Formula; Space group; Theory; Clamped-ion polarisability [Å³ per formula unit]
CoF3; R-3; ML-HSE06; 4.32